Surrogate-model predictions

{"compound": "film of Hf2Si(101) on CuGaSe2(110)", "method": "estimated r2SCAN+rVV10", "remark": "this method failed a lab check: work of separation", "work per unit area to separate the interface into two free surfaces [J m⁻²]": 1.9}
{"compound": "Fm-3m Co2FeGa(111) on R-3m KNdS2(0001)", "method": "estimated r2SCAN+rVV10", "remark": "this method failed a lab check: work of separation", "work per unit area to separate the interface into two free surfaces [J m⁻²]": 0.6}